Surrogate-model predictions

compound & space group & case & functional & remark & result \\
\hline
GaAs & F-43m & Pd on interstitial sites in charge state +1, zinc-blende & ML-estimated r2SCAN & - & rate-limiting migration barrier 0.27 eV \\
sphalerite (ZnS) & - & interstitial Be adjacent to one Ti atom in place of a host Zn atom & estimated HSE06 & shallow levels aren't counted & +3/+2 thermodynamic level below the CBM 2.56 eV \\